# Predictions of a model fitted to DFT for real and hypothetical materials

With ML-DFT-r2SCAN, we obtain for Co3CrZn2Mg3 (P3, no. 143) a logarithmic derivative of the magnetic moment with respect to volume of 0.87.